Note: every value here is a machine-learned estimate of the named method's result; none was calculated or measured. Some random noise has been added.

As for rock salt-type LiCl(110) covered first with Cl at 1/3 monolayer coverage and then with Pt(111) (remark: not checked against measurements), the film-substrate work of separation (including relaxation, with the impurity remaining on the surface where it is more stable) with ML-estimated r2SCAN meta-GGA comes out at 0.0 J/m².
Checked the ML-estimated r2SCAN meta-GGA interfacial work of separation (both surfaces relaxed, impurity retained by the one that binds it more strongly) for an interface holding 1.4e15 atoms/cm² of Mn between Pt3Sn(111) and S-terminated 211 MAX-type Ti2SC(0001) (remark: not checked against measurements) and got about 2.8 J/m².
According to ML-estimated r2SCAN meta-GGA, the bulk-to-interface segregation energy for Ta at an interstitial site at the interface between FeGe and Ge(110) (remark: an idealized interface) equals about -3.8 eV.
With exchange and correlation described by ML-estimated HSE06 hybrid DFT, the binding energy (positive if they attract) (between neutral defects) for a vacancy of Ce next to As on Ce's site in ceria (CeO2) (Fm-3m) is 2.3 eV.
We report the ML-estimated HSE06 hybrid DFT binding energy of the complex for neutral defects (positive if bound) for Ag on Ge's site next to F on Si's site in zinc-blende SiGe (F-43m, an ordered alloy) as 2.0 eV.
ML-estimated HSE06 hybrid DFT | a complex of a substitutional Br impurity at the N site and a N-site vacancy in wurtzite gallium nitride (P6_3mc) | pairing energy for neutral pair from neutral constituents (energy cost of separating the pair) | about 1.93 eV
Our ML-estimated HSE06 hybrid DFT estimate of the association energy (neutral pair from neutral constituents, energy cost of separating the pair) for the (Co_i + Cd_Ge) complex in diamond-cubic germanium is about 1.2 eV.
If ML-estimated HSE06 hybrid DFT is used for the P-F pair (P_O–F_O) in dicopper oxide (Cu2O) (No. 224), the resulting binding energy (positive if they attract) (between neutral defects) is 2.07 eV.
For an yttrium substitutional paired with an interstitial niobium atom in Si (elemental silicon), we find the ML-estimated HSE06 hybrid DFT binding energy of the complex (isolated defects minus complex) for neutral pair from neutral constituents to be about 2.49 eV.
